Properties predicted by machine learning.

ML-r²SCAN gives a neutral vacancy on the Se sublattice in rhombohedral ordered Ba1.5Sr1.5BeGeP2Se2 in No. 166 (Se-rich) a formation energy of 4.94 eV.